Learned estimates of DFT results for known or invented materials (not simulated directly):

ordered RuIn0.5Ga2Al0.5 [Pnnm, orthorhombic], neutral Al vacancy (VAl), Al-rich by ML-r2SCAN+rVV10 → formation energy 2.46 eV
Ca3Y2Sb4 [Pnma] by ML-DD-RSH-CAM with spin-orbit coupling → estimated band gap 0.43 eV